According to ML-r²SCAN on a learned potential's paths, migration of the P vacancy in Cs3PS4 (Pnma) (ion charge: 3, path: the easiest) has a migration energy of 1.11 eV.